Q: What does ML-r2SCAN+rVV10 with HSE06 band edges give for tetragonal CuGaSe$_2$(101) with an orthorhombic In$_4$Se$_3$(010) overlayer?
A: The valence band lineup (In$_4$Se$_3$ measured from CuGaSe$_2$) is 0.39 eV.

Q: What does ML-r2SCAN meta-GGA give for HfAsO$_4$F (space group #15)?
A: The ΔH$_f$ is -2.63 eV/atom.

Q: What does ML-r2SCAN meta-GGA give for a (010) slab of Nd$_4$PbTe$_3$ (space group #65)?
A: The surface energy σ is 0.50 J m⁻².

Q: What does ML-HSE06 hybrid DFT give for AlLaCaO$_4$ (space group #19)?
A: The predicted band-gap energy is 5.99 eV.

Q: What does ML-r2SCAN+rVV10 give for glassy TiO$_2$-Ta$_2$O$_5$-PbO (27.7 mol% PbO and 20.5 mol% Ta$_2$O$_5$, balance TiO$_2$) (remark: a learned potential made the glass)?
A: The tensile modulus is 76 GPa.

Q: What does ML-r2SCAN meta-GGA give for Ca$_7$Si$_7$AgRh$_3$ (space group #166)?
A: The average linear thermal expansivity at room temperature is 12.7 ppm/K.

Q: What does ML-r2SCAN+rVV10 give for amorphous In31Sb25Si44 (remark: a learned potential made the glass)?
A: The volumetric mass density is 5.27 g/cm^3.

Q: What does ML-r2SCAN meta-GGA give for Ir$_4$Sn$_3$Zn$_3$Ba (space group #191)?
A: The ΔH$_f$ is -0.32 eV/atom.

Q: What does ML-r2SCAN with HSE06's shift give for glassy HfO$_2$-TiO$_2$-Lu$_2$O$_3$-BaO (31.6 mol% TiO$_2$, 13 mol% Lu$_2$O$_3$ and 9 mol% BaO, balance HfO$_2$) (remark: a learned potential made the glass; this method failed a lab check)?
A: The predicted optical band gap E$_g$ from the Tauc plot is 4.45 eV.

Q: What does ML-r2SCAN+rVV10 give for a (100) slab of Mn$_2$Bi$_3$Te$_{12}$Pd$_5$ (space group #2)?
A: The vacuum work function is 4.89 eV.

Q: What does ML-r2SCAN+rVV10 give for glassy Si$_{0.68}$N$_{0.25}$H$_{0.07}$ (mass density 2.336 g cm⁻³) (remark: a learned potential made the glass)?
A: The formation energy per atom is -0.27 eV/atom.

Q: What does ML-r2SCAN meta-GGA give for the (001) surface of Cu3SbTe4 (space group I-42m)?
A: The ΔE_H* (r2SCAN) is 0.37 eV.